Compound; Functional; Remark; Result
Si0.62Al0.38O0.92N0.59 glass; ML-r²SCAN with HSE06's shift; "a learned potential made the glass; this method failed a lab check"; estimated Tauc gap 5.33 eV
CoI3 bilayer; ML-r²SCAN+rVV10; this method failed a lab check; work of separation 0.242 J/m²